Estimates, from a fitted model

# ML-estimated energy gap [electron volts]; ML-estimated bulk modulus [GPa]; ML-estimated highest Raman-active frequency [cm⁻¹]; ML-estimated thermal conductivity λ [W/m·K]; ML-estimated modulus of rigidity [gigapascals]
CrAsTe3, 0.23 33.8 257 1.4 18.9
KHgSbSe3, 1.70 20.3 239 0.46 10.4
Rb0.2Cs1.8SnI5Br, 1.36 10.4 185 0.35 5.1
Cu1.95Zn0.4Cd0.6Ge0.37Si0.64Se4, 1.66 69 423 1.2 25.5
Ba1.6Sn0.4TeO5 [Pnma], 3.71 95 764 1.6 46.4
Ag2MnCr3O8, 1.25 171 696 2.3 53
K0.7Na0.3AlI4, 4.19 9.4 336 0.46 4.55
Y0.93Mn0.07N, 1.73 166 447 6.0 106